Surrogate-model predictions for real and hypothetical materials (not calculations):

When Pr2SiO5 (110) (P21/c) (from the bulk band edges) is calculated with ML-r²SCAN (remark: 4f levels left out), the ionization energy is 6.4 eV.
We ran ML-r2SCAN+U on Mg4MnO5 (010) (P2/c) (from the bulk band edges) and found that its ionization energy is 3.8 eV.
We ran ML-r²SCAN on the (301) surface of GdLuO3 (Pnma) (from the bulk band edges) and found that its ionization energy is 5.6 eV.
When RaSiO3 (10-17) (R-3m) (from the bulk band edges) is calculated with ML-HSE06, the ionization energy is 5.4 eV.
When BaSc2NiO5 (011) (Immm) (from the bulk band edges) is calculated with ML-HSE06, the ionization energy is 3.6 eV.
When Cs4HgPdSe8S2 (112) (I41/acd) (from the bulk band edges) is calculated with ML-HSE06, the ionization energy is 4.7 eV.
When the (01-1) surface of Fe6Ti4O15 (P-1) (from the bulk band edges) is calculated with ML-r2SCAN+U, the ionization energy is 5.2 eV.
We ran ML-HSE06 on Rb3CaZn2F9 (10-12) (P-3m1) (from the bulk band edges) and found that its ionization energy is 8.8 eV.